## Y(0001)/monolayer Sb₂Te₃ contact
ML-r²SCAN+rVV10 results
work of adhesion W_adh for rigid separation: 3.94 J m⁻²

## rhombohedral Al₂AgNa₅F₁₂ [R3, No. 146], (10-11) slab
ML-r²SCAN results
surface energy γ: 0.54 J m⁻²

## WNCl3 [P-1], S on Cl's site
an ML model of the study of a defect (r²SCAN+rVV10, against HSE06's band edges) results
remark: further charges may be stable
mid-gap defect formation energy in the most favourable chemical-potential limit: 1.39 eV

## a-AlSiOxNy (Al:Si = 60:40, O:N = 15:85)
ML-r²SCAN+rVV10 results
remark: a learned potential made the glass
mass per unit volume: 3.10 g/cm3

## TiNi₂Ga/InGaAs₂(001)
ML-r²SCAN with HSE06 band edges results
remark: this method failed a lab check
Schottky barrier height for electrons: -0.20 eV

## orthorhombic InMg₂AgTe₄ [Pna2₁, No. 33], vacant silver site
ML-r²SCAN with HSE06 band edges results
remark: further charges may be stable
ε(0/−1) − Ev: 0.20 eV

## orthorhombic Zn₂SnO₄(001) [spinel (100)] with a rhombohedral Zr₃O(10-11) overlayer
ML-r²SCAN+rVV10 results
remark: this method failed a lab check
work of separation per unit area: 3.99 J m⁻²

## hexagonal zirconium (Zr) [P6₃/mmc, No. 194], dilute solid solution of manganese
ML-r²SCAN results
dissolution energy from the elemental solute: 0.36 eV

## trigonal Al₂Mg₂O₅ [P-3m1, No. 164], (0001) slab
ML-r²SCAN results
surface energy γ: 0.18 J m⁻²

## hexagonal Nb₃Be₆Mn₂La₂C₈ [P-6, No. 174]
ML-r²SCAN results
plasma energy ħω_p: 1.88 eV

## Al0.5625Ga0.4375As0.8125P0.1875/Al0.25Ga0.75P0.6875Sb0.3125 on GaAs(001)
ML-HSE06 with spin–orbit coupling results
remark: this method failed a lab check
valence band offset of Al₀.₅₆₂₅Ga₀.₄₃₇₅As₀.₈₁₂₅P₀.₁₈₇₅ with respect to Al₀.₂₅Ga₀.₇₅P₀.₆₈₇₅Sb₀.₃₁₂₅: -0.46 eV

## triclinic Sr₃Ca₃H₈C₁₆O₆F₂ [P-1, No. 2]
ML-r²SCAN+rVV10 results
average electron effective mass: 1.73 m0